Formula  Symmetry  Case  Functional  Remark  Result
K2Na2ZnP2S8  P-1  (01-1) surface  ML-r2SCAN+rVV10  -  ionization energy 5.09 eV
Hf2ON2  P1  interstitial H  an ML model of the study of a defect (r2SCAN, against HSE06's band edges)  further charges may be stable  defect's formation energy in mid-gap, under the growth that favours it 0.73 eV
Y$_{3}$Cd$_{2}$Si$_{3}$Pd$_{10}$Ru(10-10)  No. 189  -  ML-DFT (r2SCAN)  -  surface energy 1.46 J/m2
trigonal Li$_{2}$ZrF$_{6}$(10-11)/cubic Si(110) heterostructure, lattice match 2  -  -  ML-r2SCAN+rVV10 with HSE06 band edges  -  valence offset (film less substrate) -6.78 eV
NaAgZrCl6  P-31c  (0001) surface  ML-r2SCAN+D4  -  ionization energy 7.14 eV
In$_{3}$V$_{5}$  No. 2  neutral In vacancy, under indium-rich conditions  ML-DFT (r2SCAN)  -  defect formation energy 1.82 eV
amorphous Co38Ni34Ta19Y9  -  -  ML-DFT (r2SCAN)  a learned potential made the glass  density 10.37 g/cm³
CoThGe$_{2}$(100)  No. 63  -  ML-DFT (r2SCAN)  -  work function 3.94 eV